compound; method; remark; W_sep [J m-2]
hexagonal Hf₅Al₃N(0001) with a hexagonal NbSe₂(0001) overlayer; ML-r²SCAN+rVV10; this method failed a lab check; 2.58
Fm-3m MgO(100) on P-3m1 HfSe2(0001); ML-r²SCAN+rVV10; this method failed a lab check; 0.36
rhombohedral CaCO₃(101̄4) with a hexagonal Sc₅Si₃(0001) overlayer, fit 2; ML-r²SCAN+rVV10; this method failed a lab check; 1.18
hexagonal WSe₂(0001) with a cubic ScNi₂(111) overlayer; ML-r²SCAN+rVV10; this method failed a lab check; 1.25
tetragonal MgF₂(100) with a tetragonal In(101) overlayer; ML-r²SCAN+rVV10; this method failed a lab check; 0.25
tetragonal Cu₂CdGeTe₄(001) with an orthorhombic ZnCl₂(100) overlayer; ML-r²SCAN+rVV10; this method failed a lab check; 0.49
cubic LiAlSi(100) with a hexagonal Ti₂AlN(0001) overlayer, fit 2; ML-r²SCAN+rVV10; this method failed a lab check; 3.38
Fm-3m Al(110) on Pm-3m SrTiO3(110); ML-r²SCAN+rVV10; this method failed a lab check; 1.48
hexagonal MoTe₂(0001) with a tetragonal SnO₂(101) overlayer; ML-r²SCAN+rVV10; this method failed a lab check; 0.49
rhombohedral In₅Cl₉(101̄1) with a cubic Mo₃Si(111) overlayer; ML-r²SCAN+rVV10; this method failed a lab check; 1.56
cubic ZnCr₂O₄(110) with an orthorhombic SiS₂(010) overlayer, fit 2; ML-r²SCAN+rVV10; this method failed a lab check; 0.37
I4/mmm Bi2O2Se(103) on R-3c GaF3(01-12); ML-r²SCAN+rVV10; this method failed a lab check; 0.62
orthorhombic AlInN₂(100) [wurtzite (11-20)] with a cubic RuAl(110) overlayer; ML-r²SCAN+rVV10; this method failed a lab check; 2.58
rhombohedral CuAlO₂(011̄2) with a tetragonal Ta₂B(001) overlayer; ML-r²SCAN+rVV10; this method failed a lab check; 2.50
tetragonal YSi₂(001) with a tetragonal TaTe₄(110) overlayer; ML-r²SCAN+rVV10; this method failed a lab check; 0.65
hexagonal Mg(0001) with a cubic Ni₃Ge(110) overlayer, fit 2; ML-r²SCAN+rVV10; this method failed a lab check; 3.16
trigonal CaMg₂Sb₂(0001) with a tetragonal PbF₄(001) overlayer; ML-r²SCAN+rVV10; this method failed a lab check; 3.25
monoclinic Y₂Si₂O₇(010) with a cubic YNi₂(110) overlayer; ML-r²SCAN+rVV10; this method failed a lab check; 2.05
cubic BaSe(100) with an orthorhombic ZrSi₂(001) overlayer; ML-r²SCAN+rVV10; this method failed a lab check; 0.69
cubic La₂O₃(110) with an orthorhombic Si₂N₂O(110) overlayer; ML-r²SCAN+rVV10; this method failed a lab check; 2.39
P6/mmm LaGa2(0001) on P63/mmc MoS2(0001); ML-r²SCAN+rVV10; this method failed a lab check; 1.69
rhombohedral Ba₃As₂O₈(0001) with a cubic Mo₃Si(100) overlayer, fit 2; ML-r²SCAN+rVV10; this method failed a lab check; 0.95
orthorhombic SrCaSi(001) with an orthorhombic Ru₄Si₃(001) overlayer; ML-r²SCAN+rVV10; this method failed a lab check; 2.37
Fm-3m Cu(111) on P4/nmm Bi2OS2(001); ML-r²SCAN+rVV10; this method failed a lab check; 1.23
trigonal ZrSe₂(0001) with a cubic PrH₂(111) overlayer; ML-r²SCAN+rVV10; this method failed a lab check; 1.28
R3m BaTiO3(11-20) on I-43d Bi4Ge3O12(110); ML-r²SCAN+rVV10; this method failed a lab check; 1.28
cubic LaMg₂(111) with a hexagonal Ru(101̄1) overlayer, fit 2; ML-r²SCAN+rVV10; this method failed a lab check; 3.51
tetragonal BiOF(001) with a cubic Li(100) overlayer; ML-r²SCAN+rVV10; this method failed a lab check; 1.32
trigonal CaCd₂P₂(0001) with a tetragonal ZnF₂(100) overlayer; ML-r²SCAN+rVV10; this method failed a lab check; 0.48
Pm-3m FeRh(111) on P63/mmc BN(0001); ML-r²SCAN+rVV10; this method failed a lab check; 0.61
P-3m1 MgCl2(0001) on P42/m PdS(001); ML-r²SCAN+rVV10; this method failed a lab check; 0.22
cubic BaSnO₃(110) with a monoclinic InNbO₄(110) overlayer; ML-r²SCAN+rVV10; this method failed a lab check; 1.75